Surrogate-model predictions

| Compound | Space group | System | Theory | Remark | Result |
|---|---|---|---|---|---|
| monoclinic HfO2 | P2_1/c | Si_Hf–Ni_i center | ML-estimated HSE | shallow levels aren't counted | trap level Et − Ev (3+/2+) 1.23 eV |
| AlN | - | Na_Al–Sc_Al center | ML-HSE | shallow levels aren't counted | trap level Et − Ev (0/−) 1.25 eV |